A fitted model's guesses for real and hypothetical materials

Pt6Zn5Sn (Immm); ML-r²SCAN; unscreened plasma frequency: 6.82 eV